Surrogate-model predictions

a fcc Al(110)/cubic NaBr(100) junction was studied in ML-r2SCAN+rVV10 (remark: this method failed a lab check: work of separation), where its interface separation energy equals 0.26 J/m^2.
Within ML-r2SCAN+rVV10, a L10 NbIr(100)/orthorhombic Sr₂Nb₂O₇(010) junction (remark: this method failed a lab check: work of separation) is found to have an interface separation energy of 2.74 J/m^2.
a hexagonal Cd(101̄1)/cubic SrZrO₃(110) junction was studied in ML-r2SCAN+rVV10 (remark: this method failed a lab check: work of separation), where its interface separation energy equals 0.71 J/m^2.
Within ML-r2SCAN+rVV10, a C40 TaGe₂(101̄0)/orthorhombic AgCuS(010) junction (remark: this method failed a lab check: work of separation) is found to have an interface separation energy of 1.84 J/m^2.